Properties predicted by machine learning for materials that may not exist (not calculations).

Formula & Symmetry & Method & Direct absorption onset at α = 1 μm⁻¹ [eV] \\
\hline
AlTeP₃O₉ & #62 & ML-r²SCAN+U shifted to the HSE06 gap & 4.62 \\
Fe₂P₄C₃S₆O₆F₆ & #13 & ML-r²SCAN+rVV10 shifted to the HSE06 gap & 3.31 \\
Ra₃BO₇As & #186 & ML-r²SCAN shifted to the HSE06 gap & 4.84 \\
Ni₇Mg₂₄CuO₃₂ & #123 & ML-r²SCAN+U shifted to the HSE06 gap & 3.47 \\
SnK₂F₅ & #15 & ML-r²SCAN shifted to the HSE06 gap & 4.93 \\
Nb₂NiO₆ & #136 & ML-r²SCAN+U shifted to the HSE06 gap & 3.96 \\
SnGa₂NiO₆ & #1 & ML-r²SCAN+U shifted to the HSE06 gap & 4.05 \\
C₄H₅BrN₂O₄ & #14 & ML-r²SCAN+rVV10 shifted to the HSE06 gap & 4.61 \\
CeLaLi₂Se₄ & #10 & ML-r²SCAN+rVV10 shifted to the HSE06 gap & 3.00 \\
Bi₄O₉Sc₂ & #14 & ML-r²SCAN shifted to the HSE06 gap & 3.67 \\
ordered K₀.₅Cs₀.₅HBr₂ & #97 & ML-r²SCAN shifted to the HSE06 gap & 5.80 \\
CoSc₃Y₂Ca₉O₁₈ & #2 & ML-r²SCAN+U shifted to the HSE06 gap & 4.30 \\